Compound  Symmetry  Case  Method  EA [eV]
Li₃MgMnCN₂(101) surface  P1̄  from the bulk band edges  ML-HSE06  1.6
LiAgZn₄Al₂O₈(101̄) surface  P2₁/c  from the bulk band edges  ML-r²SCAN  4.3
SbYSe3  P21/m  (113) surface, from the bulk band edges  ML-HSE06  4.2
Al₃₂O₄₇(001) surface  P2  from the bulk band edges  ML-HSE06  2.1
YMoN3  P21/m  (010) surface, from the bulk band edges  ML-r²SCAN  3.7
Sr₅HfAgTeAs₂O₈(011) surface  I2₁2₁2₁  from the bulk band edges  ML-HSE06  2.5
CaScO₂F(110) surface  I4/mmm  from the bulk band edges  ML-r²SCAN  1.0
Ga₂Te₂S(130) surface  Imm2  from the bulk band edges  ML-r²SCAN+rVV10  4.1
tin sesquioxide(010) surface  P2₁/c  from the bulk band edges  ML-r²SCAN  3.5
SnSi₂O₆(001) surface  I4₁/amd  from the bulk band edges  ML-r²SCAN  4.8
Bi₃LaS₆(0001) surface  R3̄  from the bulk band edges  ML-r²SCAN+rVV10  3.7
ZnMgF₄(110) surface  Cmc2₁  from the bulk band edges  ML-HSE06  2.6